ML-r2SCAN gives Ni6Tl2Se3S3 (R-3, #148) a bulk modulus K of 48 GPa. ML-HSE06 predicts that CdCaO2 (Pnma, #62) has a predicted VBM–CBM gap of 2.5 eV. ML-r2SCAN+rVV10 predicts that amorphous 71.8HfO2·19.9Al2O3·8.3Nb2O5 (remark: a learned potential made the glass) has a mass density (ρ) of 7.2 g/cc. ML-r2SCAN with HSE06 band edges gives the point defect Vac_{Sb} in ZnSiSbP (Cc, #9) (remark: further charges may be stable) a (0/1-) thermodynamic transition level above the valence band edge of 0.6 eV. ML-r2SCAN with HSE06's shift predicts that amorphous Fe66Ca34 oxide (remark: a learned potential made the glass; this method failed a lab check) has a predicted Tauc gap energy ET of 4.1 eV. ML-HSE06 on a learned potential's paths predicts that Mg hopping between interstitial positions in PbSnZn2Mg2O8 (P-1, #2) (ion charge: 2, path: the easiest) has an E_mig of 1.0 eV. ML-r2SCAN+rVV10 predicts that amorphous 65.5SiO2·19Al2O3·15.5ZrO2 (remark: a learned potential made the glass) has a mass density (ρ) of 2.8 g/cc. ML-r2SCAN predicts that amorphous 37Ga2O3·42.5ZnO·20.5GeO2 (remark: a learned potential made the glass) has a static k value of 11.